{"compound": "Y12In4Te2Au5Se9", "space_group": "P3m1", "method": "ML-r2SCAN+rVV10", "absorption cross section per unit volume of a small sphere in water from 700 to 1350 nm [μm²/μm³]": 7.95}
{"compound": "PdCu5In2", "space_group": "P4/mmm", "method": "ML-DFT (r2SCAN)", "absorption cross section per unit volume of a small sphere in water from 700 to 1350 nm [μm²/μm³]": 1.48}
{"compound": "ZrCoPtIn", "space_group": "No. 216", "method": "ML-DFT (r2SCAN)", "absorption cross section per unit volume of a small sphere in water from 700 to 1350 nm [μm²/μm³]": 3.39}
{"compound": "SrPdB", "space_group": "No. 64", "method": "ML-DFT (r2SCAN)", "absorption cross section per unit volume of a small sphere in water from 700 to 1350 nm [μm²/μm³]": 8.04}